Machine-learning estimates, not calculations

According to ML-HSE06, the Na_Hf-Hᵢ complex in monoclinic HfO₂ in P2₁/c has a binding energy for (Na_Hf–Hᵢ)[+] formed from Na_Hf[0] + Hᵢ[+] (energy released on pairing) of 0.56 eV.
According to ML-HSE06, the Ba_Al-Niᵢ complex in theta-Al₂O₃ has a binding energy for Fermi level at the valence band maximum (energy released on pairing) of -0.13 eV.
At the ML-HSE06 level, the Cd_Ga-Ga_As complex in zinc-blende GaAs shows a binding energy for neutral defects (energy released on pairing) of 1.04 eV.
At the ML-estimated HSE06 level, the Fe_Ge-Naᵢ complex in α-quartz GeO₂ in P3₁21 shows a binding energy for (Fe_Ge–Naᵢ)[2+] formed from Fe_Ge[+] + Naᵢ[+] (energy released on pairing) of -0.46 eV.
According to surrogate HSE06, the Ca_Ga-Ge_Ga complex in wurtzite GaN in P6₃mc has a binding energy for Fermi level at the valence band maximum (energy released on pairing) of 0.23 eV.
At the surrogate HSE06 level, the Al_Ga-Na_Ga complex in beta-Ga₂O₃ shows a binding energy for (Al_Ga–Na_Ga)[2-] formed from Al_Ga[0] + Na_Ga[2-] (energy released on pairing) of 0.03 eV.
According to ML-predicted HSE06, the Fe_Zn-Si_Zn complex in wurtzite ZnO in P6₃mc has a binding energy for (Fe_Zn–Si_Zn)[3+] formed from Fe_Zn[+] + Si_Zn[2+] (energy released on pairing) of -0.9 eV.
According to estimated HSE06, C on Al's site next to Mg on Al's site in wurtzite AlN in P63mc has a binding energy for (C_Al–Mg_Al)[0] formed from C_Al[+] + Mg_Al[-] (energy released on pairing) of 0.82 eV.
At the ML-predicted HSE06 level, the K_Mg-Se_O complex in Mg1 O1 in Fm3̄m shows a binding energy for neutral defects (energy released on pairing) of 1.35 eV.
At the surrogate HSE06 level, the Crᵢ-Fᵢ complex in monoclinic ZrO₂ shows a binding energy for Fermi level in the middle of the gap (energy released on pairing) of 0.76 eV.
According to ML-estimated HSE06, the Be_Si-Cuᵢ complex in quartz (SiO₂) in P3₂21 has a binding energy for neutral defects (energy released on pairing) of 7.4 eV.
At the ML-estimated HSE06 level, the N_Ge-Re_Ge complex in diamond-cubic Ge in Fd3̄m shows a binding energy for (N_Ge–Re_Ge)[0] formed from N_Ge[-] + Re_Ge[+] (energy released on pairing) of 1.71 eV.
At the ML-estimated HSE06 level, the C_B-Ge_B complex in B1 N1 in F4̄3m shows a binding energy for neutral defects (energy released on pairing) of 2.21 eV.
At the surrogate HSE06 level, a complex of a tin substitutional and a vanadium interstitial in C in Fd3̄m shows a binding energy for (Sn_C–vanadiumᵢ)[2+] formed from Sn_C[0] + vanadiumᵢ[2+] (energy released on pairing) of 0.66 eV.
According to estimated HSE06, the N_C-Liᵢ complex in 4H-SiC has a binding energy for (N_C–Liᵢ)[2+] formed from N_C[+] + Liᵢ[+] (energy released on pairing) of -0.47 eV.
According to ML-predicted HSE06, the Zn_Hf-Mnᵢ complex in ordered Hf₀.₅Zr₀.₅O₂ in Pc (alloy in an ordered configuration) has a binding energy for (Zn_Hf–Mnᵢ)[4-] formed from Zn_Hf[2-] + Mnᵢ[2-] (energy released on pairing) of 0.29 eV.
At the surrogate HSE06 level, the Se_Si-Mnᵢ complex in zinc-blende Si₀.₅Ge₀.₅ (alloy in an ordered configuration) shows a binding energy for Fermi level at the conduction band minimum (energy released on pairing) of 0.7 eV.
According to estimated HSE06, the N_O-P_O complex in bixbyite In₂O₃ has a binding energy for neutral defects (energy released on pairing) of 1.94 eV.
According to estimated HSE06, the Fe_Zn-P_Zn complex in zinc-blende ZnTe has a binding energy for neutral defects (energy released on pairing) of 0.23 eV.
According to surrogate HSE06, the Mn_La-Ti_La complex in A-La₂O₃ has a binding energy for (Mn_La–Ti_La)[0] formed from Mn_La[-] + Ti_La[+] (energy released on pairing) of 0.35 eV.
According to ML-predicted HSE06, the S_N-Zn_Si complex in beta-Si₃N₄ has a binding energy for Fermi level at the conduction band minimum (energy released on pairing) of -0.69 eV.
At the surrogate HSE06 level, As on Ti's site next to interstitial N in tetragonal SrTiO3 in I4/mcm shows a binding energy for Fermi level in the middle of the gap (energy released on pairing) of 0.19 eV.
According to surrogate HSE06, O on N's site next to Sn on Si's site in Si2N2O in Cmc21 has a binding energy for neutral defects (energy released on pairing) of 1.69 eV.
According to estimated HSE06, O on Si's site next to interstitial Cu in diamond cubic Si in Fd-3m has a binding energy for (O_Si–Cuᵢ)[0] formed from O_Si[0] + Cuᵢ[0] (energy released on pairing) of 1.51 eV.